Surrogate-model predictions

- R-3 Mo3Te4(10-11) on I4/mcm Nb5Si3(100): ML-estimated r²SCAN+rVV10 work of separation 1.9 J/m²